Estimates, from a fitted model

# ML-estimated energy of formation [eV/atom]
Al5AgO8 (No. 111) = -3.06
Au2Si = -0.05
TlNF4 (P3121) = -1.12
SnCl4 (No. 15) = -1.07
Li2La = -0.02
Ca2MgMoO6 = -2.89
Na2MoSe4 = -0.75
K6Na3Lu3Ga2Cl24 = -2.20
OBrN = 0.08
CaYbF5 = -4.23
Cs3NbCr2I14 = -0.93
CoH2NO5 = -0.76
LaMoSe2Cl15 = -1.04
Cd2N6 = 0.53
Rb2SCl6 = -1.18
ScZn3 = -0.39